A fitted model's guesses (not calculations)

Task: estimate the ML-DFT (r2SCAN) result for CaLaMg6 (Amm2).
Answer: longitudinal acoustic velocity 4.52 km s⁻¹

Q: What does ML-r2SCAN+U give for LiMnCdCoF8 (P2)?
A: The longitudinal acoustic velocity is 5.12 km s⁻¹.

Task: estimate the ML-DFT (r2SCAN) result for Y3Ni2Al4 (P-6).
Answer: longitudinal acoustic velocity 5.71 km s⁻¹

Task: estimate the ML-r2SCAN+U result for Ti7V8SiO28 (P1).
Answer: longitudinal acoustic velocity 7.36 km s⁻¹

Q: What does ML-DFT (r2SCAN) give for PaTiCu4Al2 (P4/mmm)?
A: The longitudinal acoustic velocity is 5.14 km s⁻¹.

Q: What does ML-DFT (r2SCAN) give for Pr6InSb2 (P-62m)?
A: The longitudinal acoustic velocity is 3.60 km s⁻¹.

Task: estimate the ML-r2SCAN+U result for Ni2SnO5 (P-1).
Answer: longitudinal acoustic velocity 6.51 km s⁻¹

Task: estimate the ML-r2SCAN+rVV10 result for Ba2PuS4 (Pnma).
Answer: longitudinal acoustic velocity 3.81 km s⁻¹

Task: estimate the ML-DFT (r2SCAN) result for Mg8In4PdRh9 (P6/mmm).
Answer: longitudinal acoustic velocity 4.95 km s⁻¹

Q: What does ML-DFT (r2SCAN) give for La4YIn (F-43m)?
A: The longitudinal acoustic velocity is 3.08 km s⁻¹.

Task: estimate the ML-DFT (r2SCAN) result for La2Ta4InCo13Ru2 (C222).
Answer: longitudinal acoustic velocity 4.55 km s⁻¹

Task: estimate the ML-DFT (r2SCAN) result for PdPt2Cu (P4/mmm).
Answer: longitudinal acoustic velocity 4.39 km s⁻¹

Q: What does ML-DFT (r2SCAN) give for Y2RuSnN (P4/mmm)?
A: The longitudinal acoustic velocity is 5.11 km s⁻¹.

Q: What does ML-DFT (r2SCAN) give for BaLa5Y4 (P4/mmm)?
A: The longitudinal acoustic velocity is 3.08 km s⁻¹.

Task: estimate the ML-DFT (r2SCAN) result for Sr2OF2 (P42/nmc).
Answer: longitudinal acoustic velocity 5.02 km s⁻¹

Q: What does ML-DFT (r2SCAN) give for Cs3BaSr3LuH6F8 (P-1)?
A: The longitudinal acoustic velocity is 3.56 km s⁻¹.